Output of a DFT surrogate for real and hypothetical materials (not first-principles results).

Calculations on Pd3LaSb (P3, No. 143) with ML-r²SCAN yield a C13 of 86 GPa. Calculations on Ir6HfY5 (Cmmm, No. 65) with ML-r²SCAN yield a C13 of 130 GPa. Calculations on Fe24Cu3GePb5 (C2, No. 5) with ML-r²SCAN yield a C13 of 82 GPa. Calculations on In4AuPd (P4/mmm, No. 123) with ML-r²SCAN yield a C13 of 66 GPa. With ML-r²SCAN, we obtain for Ir5La2Mn (I4/mmm, No. 139) a C13 of 133 GPa. With ML-r²SCAN, we obtain for AuPtPdNiTh (Pmc2_1, No. 26) a C13 of 126 GPa. With ML-r²SCAN, we obtain for Cs2U3O14Te2 (P-1, No. 2) a C13 of 14 GPa. Calculations on MgBa4Si2N6 (Fddd, No. 70) with ML-r2SCAN+rVV10 yield a C13 of 49 GPa.